These calculated values have been blurred a little, so none is exact

compound, space group, case, method, remark, result
o-HfO2, Pca21, tantalum–aluminum complex (Ta_{Hf}–Al_{Hf}), approximate HSE06, some electrons of Al_Hf–Ta_Hf(-3) may be the host's own, E_b for (Al_{Hf}-Ta_{Hf})³⁻ formed from Al_{Hf}⁻ + Ta_{Hf}²⁻ (positive = bound) 0 eV
low quartz (SiO2), -, nitrogen–carbon complex (N_{O}–C_{O}), approximate HSE06, C_O–N_O(-3) may not be converged, E_b for Fermi energy at the conduction band edge (positive = bound) -1.31 eV
α-Al2O3, R-3c, copper–nitrogen complex (Cu_{i}–N_{O}), approximate HSE06, N_O–Cu_i(+5) may not be converged, E_b for (N_{O}-Cu_{i})⁵⁺ formed from N_{O}³⁺ + Cu_{i}²⁺ (positive = bound) -2.03 eV
bixbyite In2O3, Ia-3, W on In's site next to Zr on In's site, approximate HSE06, -, E_b for (W_{In}-Zr_{In})⁴⁺ formed from W_{In}³⁺ + Zr_{In}⁺ (positive = bound) -0.71 eV
4H-SiC, -, defect pair of a vanadium atom occupying a silicon lattice site and a sulfur atom occupying a carbon lattice site, approximate HSE06, -, E_b for Fermi energy at the valence band edge (positive = bound) -0.2 eV
InGaZnO4, P2/m, "vacancy–nitrogen complex (V_{O}–N_{O}), ordered alloy", approximate HSE06, the host may rearrange around N_O–v_O(+4); N_O–v_O(+4) may not be converged; the host may rearrange around N_O(+2), E_b for (N_{O}-V_{O})⁴⁺ formed from N_{O}²⁺ + V_{O}²⁺ (positive = bound) -0.07 eV
c-Si, -, tin–sulfur complex (Sn_{Si}–S_{Si}), approximate HSE06, -, E_b for (S_{Si}-Sn_{Si})⁰ formed from S_{Si}⁰ + Sn_{Si}⁰ (positive = bound) 0.78 eV
3C-GaP, -, zinc–cadmium complex (Zn_{Ga}–Cd_{Ga}), approximate HSE06, -, E_b for Fermi energy at the valence band edge (positive = bound) 0.13 eV
wurtzite AlN, P63mc, Be on Al's site next to Ca on Al's site, approximate HSE06, -, E_b for Fermi energy at mid-gap (positive = bound) -0.68 eV
α-GaN, -, vacancy–cadmium complex (V_{Ga}–Cd_{Ga}), approximate HSE06, Cd_Ga–v_Ga(0) can rearrange into a lower defect; the host may rearrange around Cd_Ga–v_Ga(0); Cd_Ga–v_Ga can rearrange into a lower defect, E_b for neutral defects (positive = bound) 1 eV
diamond-cubic Ge, Fd-3m, sulfur–vacancy pair (V_{Ge}–S_{Ge}), approximate HSE06, -, E_b for (S_{Ge}-V_{Ge})⁰ formed from S_{Ge}⁺ + V_{Ge}⁻ (positive = bound) 2.21 eV
wurtzite ZnO, P63mc, Li on Zn's site next to Si on Zn's site, approximate HSE06, Li_Zn probably holds its hole too weakly here, E_b for Fermi energy at the conduction band edge (positive = bound) 1.12 eV